These calculated values have been blurred a little, so none is exact

approximate HSE06 run on alpha-Al2O3 (R-3c, #167), (La(Al) + O(i)) complex finished: complex binding energy for neutral defects (isolated defects minus complex) = 0.46 eV
approximate HSE06 run on baddeleyite-type HfO2, (Sc(Hf) + V(O)) complex finished: complex binding energy for (Sc(Hf)-V(O))^0 from Sc(Hf)^1- + V(O)^1+ (isolated defects minus complex) = 0.11 eV
approximate HSE06 run on monoclinic ZrO2 (P21/c, #14), (Ca(Zr) + Ge(Zr)) complex finished: complex binding energy for (Ca(Zr)-Ge(Zr))^2- from Ca(Zr)^2- + Ge(Zr)^0 (isolated defects minus complex) = 0.49 eV
approximate HSE06 run on beta-Ga2O3 (C2/m), Ga vacancy (remark: v_Ga(+2) can rearrange into a lower defect; the host may rearrange around v_Ga(+2); v_Ga(+1) can rearrange into a lower defect; the host may rearrange around v_Ga(+1); v_Ga can rearrange into a lower defect) finished: (2+/1+) double donor level above the valence band = 0.44 eV
approximate HSE06 run on 4H-SiC (P63mc, #186), (B(Si) + Cl(C)) complex finished: (2+/1+) double donor level above the valence band = 2.27 eV